Values estimated by a neural network for real and hypothetical materials

| Crystal | Symmetry | System | Method | E_f (close antisite pair) [eV] |
|---|---|---|---|---|
| Ni5 Sn4 Zr4 | P4̄3m, No. 215 | pair of Sn_Ni and Ni_Sn antisite defects, charge: 0 | ML-r²SCAN | 3.4 |
| Fr3YSb2 | P-3m1 | Fr and Y on each other's sites, charge: 0 | ML-r²SCAN | 1.5 |
| Br3 Si1 Ta1 | P2₁/m, No. 11 | pair of Si_Ta and Ta_Si antisite defects, charge: 0 | ML-r2SCAN+rVV10 | 3.5 |
| Ca2 Cd1 O3 | Immm, No. 71 | pair of Cd_Ca and Ca_Cd antisite defects, charge: 0 | ML-r²SCAN | 0.1 |
| Mn3 Pd2 | C2/m, No. 12 | pair of Mn_Pd and Pd_Mn antisite defects, charge: 0 | ML-r²SCAN | 0.4 |
| In2Al3 | Fdd2 | Al and In on each other's sites, charge: 0 | ML-r²SCAN | 0.1 |
| Ti3TaCd4 | Cmmm | Ta and Ti on each other's sites, charge: 0 | ML-r²SCAN | 0.0 |
| Dy1 S6 Ta3 | P6₃22, No. 182 | pair of Dy_Ta and Ta_Dy antisite defects, charge: 0 | ML-r2SCAN+rVV10 | 4.4 |